Properties predicted by machine learning for known or invented materials.

1. Cr2Sc9Ta3Ti [I4mm, no. 107]: ML-r²SCAN magnetic moment 0.002 μB per atom